A fitted model's guesses (not calculations).

ML-r²SCAN+rVV10 gives ScGa7P8 [F-43m] a static dielectric constant of 11.8.